Surrogate-model predictions

[estimated HSE06] alpha-Al2O3 (space group R-3c), nearest-neighbor pair of a gallium atom occupying an aluminum site and boron in place of one aluminum atom: charge-neutral pair binding energy = 0.12 eV
[ML-predicted HSE06] 4H-SiC (space group P63mc), complex of a missing Si atom and an extra, interstitial Cu atom (remark: shallow levels aren't counted): thermodynamic -1/-2 level above the valence band = 2.15 eV
[ML-estimated HSE06] polar orthorhombic HfO2 (space group Pca21), lanthanum replacing a hafnium atom next to sulfur substituting for oxygen: neutral-state association energy = 1.36 eV